Surrogate-model predictions

| Compound | Functional | Remark | W$_{sep}$ [J/m²] |
|---|---|---|---|
| Hf$_{3}$Si$_{2}$ (100) (P4/mbm) grown on HfC (100) (Fm$\bar{3}$m) | ML-estimated r²SCAN+rVV10 | - | 2.92 |
| WC (11$\bar{2}$0) (P$\bar{6}$m2) grown on AlPO$_{4}$ (0001) (P3$_{1}$21) | ML-estimated r²SCAN+rVV10 | this method failed a lab check: work of separation | 2.37 |
| HgIn (10$\bar{1}$4) (R$\bar{3}$m) grown on Si (100) (Fd$\bar{3}$m) | ML-estimated r²SCAN+rVV10 | this method failed a lab check: work of separation | 2.1 |
| Pm (0001) (P6$_{3}$/mmc) grown on Co$_{2}$MnSn (111) (Fm$\bar{3}$m) | ML-estimated r²SCAN+rVV10 | - | 3.7 |
| NiSi$_{2}$ (110) (Fm$\bar{3}$m) grown on TiAl (110) (P4/mmm) | ML-estimated r²SCAN+rVV10 | - | 3 |
| MoO$_{2}$ (10$\bar{1}$) (P2$_{1}$/c) grown on PbO (100) (Pbcm) | ML-estimated r²SCAN+rVV10 | this method failed a lab check: work of separation | 0.54 |
| CoPt (100) (P4/mmm) grown on CoSi (110) (P2$_{1}$3) | ML-estimated r²SCAN+rVV10 | - | 3.84 |
| Pmmn CuTe(001) on P41212 Ti5Si4(100) | ML-estimated r²SCAN+rVV10 | - | 1.69 |
| Nb$_{3}$Ge (100) (Pm$\bar{3}$n) grown on Pd$_{3}$Sn (100) (Pm$\bar{3}$m) | ML-estimated r²SCAN+rVV10 | - | 4.44 |
| HfGe$_{2}$ (010) (Cmcm) grown on LaZn (111) (Pm$\bar{3}$m) | ML-estimated r²SCAN+rVV10 | - | 2.46 |
| Nb$_{3}$Te (110) (Pm$\bar{3}$n) grown on Pt (110) (Fm$\bar{3}$m) | ML-estimated r²SCAN+rVV10 | - | 6.26 |
| C2/m Pt3Si(11-1) on R-3m Bi2Se3(0001) | ML-estimated r²SCAN+rVV10 | this method failed a lab check: work of separation | 0.87 |
| Nb$_{2}$AlC (0001) (P6$_{3}$/mmc) grown on P (010) (Cmce) | ML-estimated r²SCAN+rVV10 | this method failed a lab check: work of separation | 3.05 |
| LaPb$_{3}$ (100) (Pm$\bar{3}$m) grown on CaMg$_{2}$N$_{2}$ (10$\bar{1}$1) (P$\bar{3}$m1) | ML-estimated r²SCAN+rVV10 | this method failed a lab check: work of separation | 0.97 |
| IrGe (001) (Pnma) grown on PbS (111) (Fm$\bar{3}$m) | ML-estimated r²SCAN+rVV10 | this method failed a lab check: work of separation | 0.86 |
| P-3m1 Ta2C(0001) on P4/nmm SnO(001) | ML-estimated r²SCAN+rVV10 | this method failed a lab check: work of separation | 1.77 |